Learned estimates of DFT results for materials that may not exist (not first-principles results)

Calculations on AlSb/In0.125Al0.25Ga0.625As0.3125P0.6875 on GaAs(001) with ML-HSE06 + spin-orbit coupling (remark: this method failed a lab check) yield a VBO (first layer relative to the second layer) of 1.06 eV.
Calculations on a film of ZrNi<sub>2</sub>Ga on InAlAs<sub>2</sub>(001) with ML-r2SCAN with HSE06 band edges (remark: this method failed a lab check) yield a barrier height Φ<sub>Bn</sub> of 0.38 eV.
Calculations on substitutional fluorine on the tellurium site in ordered MgTe<sub>0.5</sub>Se<sub>0.5</sub> (Cm, No. 8) with ML-DD-RSH-CAM (remark: further charges may be stable) yield a transition level ε(+1/0) measured from the VBM of 2.88 eV.
With ML-r2SCAN+rVV10, we obtain for tetragonal NbPd<sub>3</sub>(112) deposited on fcc Ga(110) (remark: this method failed a lab check) an interfacial work of separation of 3.05 J/m2.
With ML-r2SCAN, we obtain for SnTaV3O12 (C2/m) a compression modulus of 54 GPa.
With ML-r2SCAN, we obtain for non-crystalline Nb<sub>0.33</sub>Ta<sub>0.28</sub>Ni<sub>0.26</sub>Si<sub>0.13</sub> (remark: a learned potential made the glass; the modulus is about 15% above a fully relaxed glass's) a modulus of elasticity in tension of 157 GPa.
With ML-r2SCAN, we obtain for the (11-1) surface of BeSnSbP (Cc) a surface energy per unit area of 0.76 J/m2.
With ML-r2SCAN, we obtain for the (310) surface plane of Mo<sub>3</sub>Sb (Pm-3n, No. 223) a WF of 4.25 eV.
With ML-r2SCAN, we obtain for a neutral vacant zirconium site in Sc<sub>2</sub>ZrGe (P2<sub>1</sub>/m, No. 11) (Zr-rich conditions) a formation energy of 1.98 eV.
Calculations on a neutral vacant sulfur site in Rb<sub>3</sub>LaS<sub>3</sub> (P2<sub>1</sub>3, No. 198) (S-rich conditions) with ML-r2SCAN yield a formation energy of 4.85 eV.
With ML-r2SCAN on a learned potential's paths, we obtain for Va<sub>Ir</sub> migration in Ir<sub>2</sub>S<sub>3</sub> (Pbcn, No. 60) (ion charge: 3, path: the easiest) a diffusion energy barrier of 3.42 eV.
With ML-r2SCAN, we obtain for Co<sub>4</sub>SnAs<sub>3</sub> (Pm, No. 6) a bare plasma frequency ω<sub>pl</sub> of 2.79 eV.